At the ML-r2SCAN meta-GGA level, a neutral Mg vacancy in ZnMg2Tl (Fm-3m) (Mg-rich) shows a formation energy of -0.27 eV.
According to ML-r2SCAN meta-GGA, orthorhombic Sr2ZnSi3 (Imm2, #44) has a plasma frequency of 3.55 eV.
According to ML-r2SCAN+rVV10, Sn (100) on a Ca2Ta2O7 (110) substrate (remark: this method failed a lab check) has a work of separation of 0.48 J/m².
According to ML-HSE06 hybrid DFT, orthorhombic CaInGaSe4 (Pna2_1, #33) has an electronic permittivity of 5.95.
According to ML-r2SCAN+U, orthorhombic NaIn2O5 (Pmmn, #59) has a mean electron effective mass of 2.40 m_e.
According to an ML model of a learned potential, non-crystalline Te48Si28Ge14Se10 has a density of 4.27 g/cm³.
According to ML-r2SCAN meta-GGA, the (100) surface of CrAsSe (P213) has a surface energy of 0.80 J/m2.
According to ML-r2SCAN+rVV10, tetragonal ordered GaSb0.75P0.25 (I-42m, #121) has a mean lattice thermal conductivity with one isotope of each element at 300 K by the Boltzmann equation in r2SCAN of 22.1 W/(m K).
At the ML-r2SCAN+rVV10 level, non-crystalline Sb73Se27 (remark: a learned potential made the glass) shows a formation energy of 0.01 eV/atom.
At the ML-r2SCAN meta-GGA level, Lu5Si3 on CdTe(001) shows an interface energy of -0.25 J/m².
At the ML-r2SCAN meta-GGA level, tetragonal Sr4MnP4 (P4_2/nmc, #137) shows a plasma frequency of 1.08 eV.
According to ML-r2SCAN+U, trigonal K3Ce(BTe3)2 (P-3m1, #164) has an estimated band gap of 1.29 eV.